Task: estimate the ML-DFT (r2SCAN) result for AuV₂B₆ (space group P6/mmm).
Answer: lowest-energy plasmon 22.1 eV

Q: What does ML-DFT (r2SCAN) give for Na₆SiGe₂W₃O₁₈ (space group I4₁md)?
A: The Debye temperature θ_D from the average phonon frequency is 720 K.

Q: What does ML-r2SCAN shifted to the HSE06 gap give for AgAl₂O₂(PO₄) (space group C2/c)?
A: The energy at which direct absorption first reaches 1 per micrometre is 5.38 eV.

Q: What does ML-r2SCAN+rVV10 give for Al₅Mo₂H₃₂C₁₅N₁₂ (space group P1̄)?
A: The crystallographic density D_x is 1.75 g/cm³.

Q: What does ML-r2SCAN+rVV10 shifted to the HSE06 gap give for C₅H₁₃ClN₂O₂S (space group P2₁/m)?
A: The n(589 nm) is 1.63.

Task: estimate the ML-r2SCAN+rVV10 result for Y₅WSe₄ (space group I4/m).
Answer: shear-wave speed c_s 2.68 km/s

Task: estimate the ML-DFT (r2SCAN) result for K₃BiO₃ (space group P6̄2m).
Answer: mean atomic volume 22.3 A^3/atom

Q: What does ML-r2SCAN+rVV10 give for Sr₂Zn₃Bi₄ (space group Cmce)?
A: The minimum principal-axis bare plasma energy ħω_p,min is 1.61 eV.

Q: What does ML-r2SCAN+rVV10 give for Au₄Sn₂Sr₃ (space group C2/m)?
A: The CIELAB lightness is 78.3.

Q: What does ML-DFT (r2SCAN) give for Tl₂Hf₃OF₁₂ (space group R3̄m)?
A: The elastic tensor component C12 is 52 GPa.

Task: estimate the ML-r2SCAN+U result for AlMnSnO₄ (space group P1̄).
Answer: energy separation to the next valence band of the same spin 0.284 eV

Task: estimate the ML-DFT (r2SCAN) result for ScPtGe₂Si (space group I4mm).
Answer: elastic tensor component C44 36.1 GPa